{"formula": "P", "sg": "R-3m", "case": "dilute Rh solute", "xc": "ML-r2SCAN+rVV10", "enthalpy of solution from the pure element [eV]": -0.20}
{"formula": "Pd2MnGe", "sg": "Fm-3m, no. 225", "xc": "ML-r2SCAN", "estimated energy gap [eV]": 0.00}
{"formula": "DyPS4", "sg": "I41/acd, no. 142", "case": "Sb substituting for S, growth conditions giving the lowest defect formation energy", "xc": "ML-r2SCAN with HSE06 band edges", "remark": "further charges may be stable", "formation energy with the Fermi level at midgap [eV]": 2.19}
{"formula": "Na3InAs2", "sg": "P21/c, no. 14", "xc": "ML-r2SCAN", "r2SCAN-BTE orientationally averaged lattice thermal conductivity at 300 K in the isotopically pure limit [W m-1 K-1]": 0.79}
{"formula": "Ti3Zn2N(211) surface", "sg": "P4132, no. 213", "xc": "ML-PBEsol", "surface energy σ [J m⁻²]": 2.22}
{"formula": "Ge", "sg": "I41/amd, no. 141", "case": "dilute Bi dopant", "xc": "ML-r2SCAN", "enthalpy of solution from the pure element [eV]": 1.21}
{"formula": "Rb2Na14Pb3O14", "sg": "Immm, no. 71", "case": "Rb vacancy", "xc": "ML-r2SCAN with HSE06 band edges", "remark": "further charges may be stable", "(-/0) CTL above the VBM [eV]": 1.12}
{"formula": "amorphous B54Y46 oxide", "xc": "ML-r2SCAN", "remark": "a learned potential made the glass", "static dielectric constant": 11.0}
{"formula": "Ba2PBr", "sg": "R-3m, no. 166", "xc": "ML-HSE06", "estimated energy gap [eV]": 1.87}
{"formula": "amorphous (TiO2)0.571(B2O3)0.271(Al2O3)0.157", "xc": "ML-r2SCAN with HSE06's shift", "remark": "a learned potential made the glass; this method failed a lab check", "estimated Tauc optical gap [eV]": 4.24}
{"formula": "Hf4Co3Ir", "sg": "R-3m, no. 166", "xc": "ML-r2SCAN", "ħω_p [eV]": 3.56}
{"formula": "amorphous Si13As36Se30S21", "xc": "ML-r2SCAN+D3", "remark": "a learned potential made the glass", "formation energy [eV/atom]": -0.19}
{"formula": "Nb2FePt9", "sg": "P4/mmm, no. 123", "xc": "ML-r2SCAN", "ħω_p [eV]": 2.14}
{"formula": "amorphous 31.6Ga2O3-57.9PbO-10.5HfO2 (mol%)", "xc": "ML-r2SCAN+rVV10", "remark": "a learned potential made the glass", "modulus of elasticity [GPa]": 49.5}
{"formula": "Ge(111) with a ReO3 overlayer", "xc": "ML-r2SCAN with HSE06 band edges", "remark": "this method failed a lab check", "Schottky barrier height for electrons [eV]": 0.47}
{"formula": "Ba2Ni2CuN2", "sg": "C2/c", "xc": "ML-r2SCAN", "bulk modulus B [GPa]": 72}